Source of all values: a machine-learned model estimating the named method's output, not calculations or measurements. Some random noise has been added.

The ML-r2SCAN data give the segregation energy (best interface site versus semiconductor bulk, negative values favour pile-up) for a substitutional gallium atom at an interface site in the PdSi/Si(110) stack (remark: an idealized interface) as -0.83 eV.
For the complex binding energy for neutral defects (energy cost of separating the pair) for a Be-for-Si substitution neighboring a vanadium-for-Ge substitution in zinc-blende SiGe (long-range-ordered alloy), the ML-HSE06 value is 1.5 eV.
System: an interface holding 11.5 atoms of carbon per square nanometre between Mo(110) and Na2O(111) (remark: this method failed a lab check: a work of adhesion's change between two substrates); functional: ML-r2SCAN+rVV10; separation energy per unit area (after relaxation, impurity kept on the side that minimizes the energy): about 1.3 J/m^2.
For reference, the ML-HSE06 binding energy (neutral defects, positive means attraction) for interstitial Li paired with interstitial Ti (Li_i–Ti_i) in diamond (C) is 3.2 eV.
Note that the ML-r2SCAN+rVV10 relaxed work of separation for In(101) on SrMoO3(110) with 7.2e14 carbon atoms per square centimetre between them (remark: this method has passed no lab check, and failed one on pairs that react) is 0.87 J/m^2.
At the ML-r2SCAN+rVV10 level, the relaxed film-substrate work of separation for the Y(0001)/Mo-terminated Mo2B(001) interface with oxygen at 10.9 atoms per nm² (remark: this method has passed no lab check, and failed one on pairs that react) is about 1.3 J/m^2.
Density functional theory with ML-r2SCAN+rVV10 puts the work of separation (relaxed separated slabs minus the joined interface, per unit area, with the impurity on its preferred side) for a layer of Ta(110) on a substrate of YOF(0001) with 8.1e14 atoms/cm² of nitrogen sandwiched between them (remark: this method failed a lab check: a work of adhesion's change between two substrates) at 0.6 J/m^2.
If you need the relaxed interfacial work of separation for the interface between Tl(0001) and MoB2(01-12) containing nitrogen at 1.42 monolayer coverage (remark: this method has passed no lab check, and failed one on pairs that react), ML-r2SCAN+rVV10 gives 1.3 J/m^2.
For a system consisting of a vacancy decorated with two Bi and two As on adjacent substitutional sites in α-germanium, the ML-HSE06 cluster binding energy (isolated neutral vacancy and dopants minus the neutral cluster) is 6.3 eV.
In the ML-r2SCAN+rVV10 description of an interface holding an amount of sulfur equivalent to 2/3 ML between Rh(001) and polar orthorhombic hafnia-type HfO2(100) (remark: this method failed a lab check: a work of adhesion's change between two substrates), the work of separation after relaxation is 0.5 J/m^2.
What does ML-r2SCAN give for the segregation energy of interstitial hydrogen at the junction of Y5Ge3 and Si(100) (remark: an idealized interface)? about -1.4 eV.
In this work, the association energy (positive = bound) for neutral defects for a substitutional Br impurity at the Si site next to a substitutional Ru impurity at the Ge site in zinc-blende SiGe (ordered alloy) at the ML-HSE06 level is about 1.6 eV.
At the ML-r2SCAN+rVV10 level, the relaxed separation energy per unit area for an interface holding an amount of hydrogen equivalent to 0.89 ML between Ru(0001) and MoO3(100) (remark: this method failed a lab check: a work of adhesion's change between two substrates) is 0.5 J/m^2.
Our ML-r2SCAN estimate of the interfacial work of separation (both surfaces relaxed, impurity retained by the one that binds it more strongly) for CoSi(110) covered first with an amount of magnesium equivalent to 3/4 ML and then with Cu(001) (remark: not checked against measurements) is about 2.4 J/m^2.
Note that the ML-HSE06 binding energy (positive = bound) for neutral defects for interstitial Co next to interstitial Ru in zinc-blende GaSb (F-43m) is 1.3 eV.
